Machine-learning estimates for real and hypothetical materials (not simulated directly)

tetragonal Fe25 Ni3 Pt2 Rh6 Ru4 (I4/mmm) by ML-r²SCAN -> DOS at the Fermi level 0.573 per eV per atom
tetragonal Bi2 O1 Ra4 (I4/mmm) by ML-r2SCAN and r2SCAN+rVV10 -> electronic polarizability 49.6 Å³ per formula unit
monoclinic Ac1 Ga20 Tb3 Y4 (C2/m) by ML-r²SCAN -> reflectance at the dip 55.6 %
tetragonal Au1 Ba1 Ga3 Rh1 Zr3 (I-4m2) by ML-r²SCAN (remark: probably metallic, and in good metals electrons carry most of the heat) -> κ_L,min 0.607 W/(m·K)